Machine-learning estimates (not simulated directly)

formula; space group; method; ε2 at 1.25 eV excluding the intraband (Drude) term
Sc3NiSb; Pm-3m; ML-r2SCAN+rVV10; 20.3
ScYCa2Te2S2; R-3m, rhombohedral; ML-r2SCAN+rVV10; 6.4